Values estimated by a neural network (not first-principles results)

We ran ML-r2SCAN+rVV10 shifted to the HSE06 gap on Co₂Pt(NH₃)₂(CN)₆ in P3̄m1, trigonal and found that its refractive index at 589 nm is 1.80.

We ran ML-r2SCAN shifted to the HSE06 gap on Sr₃SbN in Pm3̄m, cubic and found that its refractive index at 589 nm is 3.13.

When Sr₂Li₂YSe₅ in Cm, monoclinic is calculated with ML-r2SCAN shifted to the HSE06 gap, the refractive index at 589 nm is 2.53.

We ran ML-r2SCAN shifted to the HSE06 gap on Ba3WO6 in P21/c and found that its refractive index at 589 nm is 2.09.

We ran ML-r2SCAN shifted to the HSE06 gap on Na₂MgH₄ in Pnma, orthorhombic and found that its refractive index at 589 nm is 1.72.

We ran ML-r2SCAN+U shifted to the HSE06 gap on Ca9Nb2Ni13Pt3O33 in R-3m and found that its refractive index at 589 nm is 2.14.

We ran ML-r2SCAN+rVV10 shifted to the HSE06 gap on TlBaPSe₄ in P2₁/m, monoclinic and found that its refractive index at 589 nm is 2.76.

We ran ML-r2SCAN+rVV10 shifted to the HSE06 gap on C₂₈H₂₈P₆ in P1̄, triclinic and found that its refractive index at 589 nm is 1.96.

We ran ML-r2SCAN shifted to the HSE06 gap on RbBaSiAg₂F₁₁ in P312, trigonal and found that its refractive index at 589 nm is 1.64.

When RbBa₂HP₂O₈ in P6₃/m, hexagonal is calculated with ML-r2SCAN shifted to the HSE06 gap, the refractive index at 589 nm is 1.67.

When Ba₄Sr₃Zr₆O₂₄ in P1, triclinic is calculated with ML-r2SCAN shifted to the HSE06 gap, the refractive index at 589 nm is 1.93.

We ran ML-r2SCAN shifted to the HSE06 gap on CaFe₄ON₄ in I4/m, tetragonal and found that its refractive index at 589 nm is 3.89.

When Ag₃Pb₂VO₆ in P3̄m1, trigonal is calculated with ML-r2SCAN shifted to the HSE06 gap, the refractive index at 589 nm is 2.57.

When Mn₂TeCl₂ in Ibam, orthorhombic is calculated with ML-r2SCAN+rVV10 shifted to the HSE06 gap, the refractive index at 589 nm is 2.29.

We ran ML-r2SCAN shifted to the HSE06 gap on UNi3Sn2MoO11 in C2 and found that its refractive index at 589 nm is 2.48.

We ran ML-r2SCAN shifted to the HSE06 gap on Li9Mg2ReP5 in P-1 and found that its refractive index at 589 nm is 3.27.

When ScMnIn₂Sn₂Se₆ in Pnma, orthorhombic is calculated with ML-r2SCAN+rVV10 shifted to the HSE06 gap, the refractive index at 589 nm is 4.18.

When Sr3Ga2As4 in C2/c is calculated with ML-r2SCAN+rVV10 shifted to the HSE06 gap, the refractive index at 589 nm is 3.73.

When Sr₆AmO₈ in Fm3̄m, cubic is calculated with ML-r2SCAN shifted to the HSE06 gap, the refractive index at 589 nm is 1.85.

We ran ML-r2SCAN shifted to the HSE06 gap on Ag₂Ti₆O₁₃ in C2/m, monoclinic and found that its refractive index at 589 nm is 2.31.

When Ba₂PtPuO₆ in C2/m, monoclinic is calculated with ML-r2SCAN shifted to the HSE06 gap, the refractive index at 589 nm is 2.93.

We ran ML-r2SCAN shifted to the HSE06 gap on Ca₄HfN₄ in P1̄, triclinic and found that its refractive index at 589 nm is 2.48.

We ran ML-r2SCAN shifted to the HSE06 gap on LiBaCrF6 in P-31c and found that its refractive index at 589 nm is 1.48.

When H2Hf(IO3)6 in R-3 is calculated with ML-r2SCAN shifted to the HSE06 gap, the refractive index at 589 nm is 2.09.